# A fitted model's guesses (not first-principles results)

Calculations on amorphous As13Ge8Se61Te18 with ML-r2SCAN+rVV10 (remark: a learned potential made the glass) yield a Young's modulus of elasticity of 14.9 GPa. Calculations on Bi0.73Te0.27Ox glass with ML-r2SCAN (remark: a learned potential made the glass) yield a dielectric constant κ (static) of 26.7.